Estimates, from a fitted model

ML-estimated volume per atom [Å^3]
Ba2As7Cl is 28.1
Pd2MgH12O6F6 is 9.46
Ga2Mg3EuSe3O13 is 13.07
Cu3Al7Dy is 15.85
Ag3LiRb2C6N6 is 21.5
Bi5GaI2O11Yb2 is 17.12
SrP2Pt2 is 17.69
Al6Fe6Y is 14.16
H9I2N3PtZr5 is 13.83
CdH5I2VS3 is 19.69
AlMgSb4 is 28.6
Rb2PtI4 is 44.7
KSi12 is 19.69
Ti0.71Al1.29B3 is 9.28
RuNa2F6 (No. 14) is 13.29
Ru3Ga10Er2 is 16.52
KLuHgS3 is 24.9
ScPC3 is 12.22
Ga2SiTe4As2O18 is 13.42
CrC0.44P0.56 is 10.61
CuAg3H4N2F3 is 11.45
AlLiSbP2HO9 is 11.63
RbPBr5O2 is 29.2
La2EuBeO5 is 13.26
Eu2SmClO4 (No. 123) is 16.39
La4As2Os2C8O11 is 16.97
Hf5Ca2N8 (No. 31) is 12.83
La3GeCl3 (Pm-3m) is 29.6
silver tetrathiotungstate is 24.2
C5H8O2SBr4 is 14.64
ZnBaSi2P4 is 21.5
ZnSiCl4O is 24.4